Predictions of a model fitted to DFT for possibly hypothetical materials.

In0.1875Al0.375Ga0.4375As/Ga0.125Al0.875As heterostructure (substrate: GaAs(001)) by ML-HSE06 + SOC (remark: this method failed a lab check) -> electron barrier from the first layer into the second -0.02 eV